In0.375Al0.625As0.25Sb0.75/MgSe0.3125Te0.6875 heterojunction (substrate: InP(001)); ML-HSE06 + SOC (remark: this method failed a lab check); hole barrier from the first layer into the second layer: 1.32 eV
InAs0.5Sb0.5/In0.875Al0.125As0.1875P0.8125 on GaAs(110); ML-HSE06 + SOC (remark: this method failed a lab check); hole barrier from the first layer into the second layer: 1.22 eV
Si0.5625Ge0.4375/AlAs0.9375Sb0.0625 heterojunction (substrate: Ge(110)); ML-HSE06 + SOC (remark: this method failed a lab check); hole barrier from the first layer into the second layer: 0.65 eV
Si0.15625Ge0.84375/GaAs heterojunction (substrate: Si0.28125Ge0.71875(110)); ML-HSE06 + SOC (remark: this method failed a lab check); hole barrier from the first layer into the second layer: 0.43 eV
Si0.46875Ge0.53125/Si0.3125Ge0.6875 heterojunction (substrate: Si(001)); ML-HSE06 + SOC (remark: this method failed a lab check); hole barrier from the first layer into the second layer: -0.17 eV
GaAs0.5Sb0.5/In0.125Al0.875Sb heterojunction (substrate: GaSb(001)); ML-HSE06 + SOC (remark: this method failed a lab check); hole barrier from the first layer into the second layer: 0.21 eV
In0.1875Ga0.8125As/In0.25Al0.75As0.25P0.75 on GaAs(001); ML-HSE06 + SOC (remark: this method failed a lab check); hole barrier from the first layer into the second layer: 0.80 eV
AlSb/In0.75Al0.0625Ga0.1875As0.8125Sb0.1875 on GaSb(001); ML-HSE06 + SOC (remark: this method failed a lab check); hole barrier from the first layer into the second layer: 0.03 eV
In0.3125Ga0.6875Sb/GaAs0.0625Sb0.9375 heterojunction (substrate: GaSb(001)); ML-HSE06 + SOC (remark: this method failed a lab check); hole barrier from the first layer into the second layer: 0.12 eV
In0.3125Ga0.6875As0.125Sb0.875/In0.0625Al0.9375As0.9375Sb0.0625 heterojunction (substrate: Si0.25Ge0.75(001)); ML-HSE06 + SOC (remark: this method failed a lab check); hole barrier from the first layer into the second layer: 1.52 eV
Mg0.1875Zn0.8125O/GaN heterojunction (substrate: Al0.1875Ga0.8125N(0001)); ML-HSE06 + SOC (remark: this method failed a lab check); hole barrier from the first layer into the second layer: -0.06 eV
GaAs0.375Sb0.625/Ge on GaAs(001); ML-HSE06 + SOC (remark: this method failed a lab check); hole barrier from the first layer into the second layer: 0.18 eV
GaAs/Al0.4375Ga0.5625As heterojunction (substrate: GaP(110)); ML-HSE06 + SOC (remark: this method failed a lab check); hole barrier from the first layer into the second layer: 0.26 eV
In0.4375Ga0.5625P/Si0.53125Ge0.46875 heterojunction (substrate: Si(001)); ML-HSE06 + SOC (remark: this method failed a lab check); hole barrier from the first layer into the second layer: -0.44 eV
Ge/Si0.3125Ge0.6875 heterojunction (substrate: ZnSe0.75Te0.25(110)); ML-HSE06 + SOC (remark: this method failed a lab check); hole barrier from the first layer into the second layer: 0.17 eV
Si0.21875Ge0.78125/Si0.875Ge0.125 on Si0.78125Ge0.21875(001); ML-HSE06 + SOC (remark: this method failed a lab check); hole barrier from the first layer into the second layer: 0.65 eV
InAs0.5P0.5/AlAs0.3125P0.625Sb0.0625 heterojunction (substrate: InP(001)); ML-HSE06 + SOC (remark: this method failed a lab check); hole barrier from the first layer into the second layer: 0.22 eV
Si0.9375Sn0.0625/Si0.625Ge0.25Sn0.125 on Si0.375Ge0.625(001); ML-HSE06 + SOC (remark: this method failed a lab check); hole barrier from the first layer into the second layer: -0.29 eV
AlAs0.875Sb0.125/InAs0.25P0.75 on GaAs(001); ML-HSE06 + SOC (remark: this method failed a lab check); hole barrier from the first layer into the second layer: -0.14 eV
AlAs0.5625Sb0.4375/In0.5625Ga0.4375As heterojunction (substrate: In0.6875Ga0.3125As(001)); ML-HSE06 + SOC (remark: this method failed a lab check); hole barrier from the first layer into the second layer: -0.09 eV
In0.6875Al0.3125P/GaAs on In0.25Ga0.75P(001); ML-HSE06 + SOC (remark: this method failed a lab check); hole barrier from the first layer into the second layer: -0.56 eV
AlSb/In0.3125Al0.5625Ga0.125P0.625Sb0.375 heterojunction (substrate: InP(001)); ML-HSE06 + SOC (remark: this method failed a lab check); hole barrier from the first layer into the second layer: 0.46 eV
Zn0.4375Cd0.5625Se/Ge heterojunction (substrate: Si0.5Ge0.5(001)); ML-HSE06 + SOC (remark: this method failed a lab check); hole barrier from the first layer into the second layer: -1.28 eV
Al0.875Ga0.125As/Al0.5Ga0.5Sb on GaSb(001); ML-HSE06 + SOC (remark: this method failed a lab check); hole barrier from the first layer into the second layer: -0.55 eV
In0.5625Ga0.4375As0.9375P0.0625/In0.4375Ga0.5625As heterojunction (substrate: InP(001)); ML-HSE06 + SOC (remark: this method failed a lab check); hole barrier from the first layer into the second layer: -0.03 eV
Al0.125Ga0.875As0.9375P0.0625/AlAs0.5Sb0.5 on InP(001); ML-HSE06 + SOC (remark: this method failed a lab check); hole barrier from the first layer into the second layer: 0.14 eV
Hg0.25Cd0.5625Mg0.1875S/In0.3125Al0.6875As0.375P0.625 on GaAs(001); ML-HSE06 + SOC (remark: this method failed a lab check); hole barrier from the first layer into the second layer: -0.75 eV
InP/GaAs0.1875Sb0.8125 heterojunction (substrate: In0.375Al0.625As(001)); ML-HSE06 + SOC (remark: this method failed a lab check); hole barrier from the first layer into the second layer: -1.16 eV
Hg0.125Cd0.875Te/CdSe0.375Te0.625 heterojunction (substrate: CdTe(001)); ML-HSE06 + SOC (remark: this method failed a lab check); hole barrier from the first layer into the second layer: 0.16 eV
In0.75Al0.25P/AlAs heterojunction (substrate: InP(001)); ML-HSE06 + SOC (remark: this method failed a lab check); hole barrier from the first layer into the second layer: -0.13 eV
GaAs0.5Sb0.5/GaAs0.8125Sb0.1875 heterojunction (substrate: InP(001)); ML-HSE06 + SOC (remark: this method failed a lab check); hole barrier from the first layer into the second layer: 0.09 eV
Si0.6875Ge0.28125Sn0.03125/Al0.6875Ga0.3125P0.8125Sb0.1875 heterojunction (substrate: Ge(001)); ML-HSE06 + SOC (remark: this method failed a lab check); hole barrier from the first layer into the second layer: 0.41 eV